Machine-learning estimates, not calculations

| Formula | Space group | Case | Method | Migration barrier [eV] |
|---|---|---|---|---|
| hexagonal Si3N4 | P6_3/m, #176 | Pt_i diffusion, β-phase, +2 charge state | ML-estimated HSE06 | 0.72 |
| cubic Cu2O | Pn-3m, #224 | C_i diffusion, cuprite, +4 charge state | surrogate r2SCAN | 1.17 |
| tetragonal ZrO2 | P4_2/nmc, #137 | Ru_i diffusion, tetragonal, +4 charge state | surrogate HSE06 | 2.52 |
| GaSb | F-43m | Hf migration by the vacancy mechanism, zinc-blende, on Ga's site, paired with a vacancy of Ga, charge +2 | estimated r2SCAN | 1.88 |
| monoclinic Al2O3 | C2/m, #12 | Lu_i diffusion, θ-phase, +1 charge state | ML-predicted r2SCAN | 1.53 |
| tetragonal InGaAs2 | P-4m2, #115 | W_i diffusion, ordered zinc-blende, +1 charge state | ML-predicted r2SCAN | 0.73 |
| tetragonal TiO2 | P4_2/mnm, #136 | Ru_i diffusion, rutile, +3 charge state | surrogate HSE06 | 1.88 |
| trigonal GeO2 | P3_121, #152 | N_i diffusion, α-quartz, +1 charge state | ML-predicted HSE06 | 1.85 |
| cubic C | Fd-3m, #227 | vacancy-mediated scandium diffusion on the carbon sublattice, diamond-cubic, +3 charge state | estimated r2SCAN | 6.64 |
| HfO2 | P21/c | Ni migration by the interstitial mechanism, monoclinic, charge +3 | ML-predicted r2SCAN | 3.57 |
| hexagonal SiC | P6_3mc, #186 | vacancy-mediated hydrogen diffusion on the carbon sublattice, 4H, -1 charge state | estimated HSE06 | 3.29 |
| cubic BN | F-43m, #216 | Ge_i diffusion, zinc-blende, -2 charge state | ML-predicted r2SCAN | 2.43 |
| monoclinic Ga2O3 | C2/m, #12 | vacancy-mediated tungsten diffusion on the gallium sublattice, β-phase, neutral | ML-predicted HSE06 | 3.01 |
| LiTaO3 | R3c | H migration by the interstitial mechanism, rhombohedral, charge -1 | surrogate r2SCAN | 0.76 |
| cubic Y2O3 | Ia-3, #206 | P_i diffusion, bixbyite, +5 charge state | estimated HSE06 | 2.81 |
| cubic AlAs | F-43m, #216 | Ta_i diffusion, zinc-blende, +3 charge state | ML-estimated r2SCAN | 1.75 |
| rhombohedral LaAlO3 | R-3c, #167 | Mo_i diffusion, rhombohedral, +3 charge state | ML-HSE06 | 2.3 |
| Si | Fd-3m | N migration by the vacancy mechanism, diamond-cubic, on Si's site, paired with a vacancy of Si, charge +2 | ML-r2SCAN | 2.77 |
| cubic Sc2O3 | Ia-3, #206 | Br_i diffusion, bixbyite, +3 charge state | surrogate HSE06 | 2.04 |
| cubic TiC | Fm-3m, #225 | vacancy-mediated ruthenium diffusion on the titanium sublattice, rock-salt | ML-estimated r2SCAN | 5.1 |
| rhombohedral YOF | R-3m, #166 | vacancy-mediated zirconium diffusion on the yttrium sublattice, rhombohedral, -2 charge state | ML-predicted r2SCAN | 3.27 |
| hexagonal GaN | P6_3mc, #186 | Mo_i diffusion, wurtzite, neutral | ML-predicted r2SCAN | 1.78 |
| cubic ZnTe | F-43m, #216 | Br_i diffusion, zinc-blende, +3 charge state | ML-estimated HSE06 | 1.09 |
| cubic In2O3 | Ia-3, #206 | vacancy-mediated manganese diffusion on the indium sublattice, bixbyite, -3 charge state | ML-predicted HSE06 | 1.99 |